Approximate values from a learned model for materials that may not exist (not first-principles results).

an ML model of the study of a defect (r²SCAN, against HSE06's band edges) run on WO3 (Pnma), C on O's site (remark: further charges may be stable) finished: defect's formation energy in mid-gap, under the growth that favours it = 1.2 eV
ML-r²SCAN run on Zr on 6H-SiC(0001) finished: interface energy = -0.4 J/m²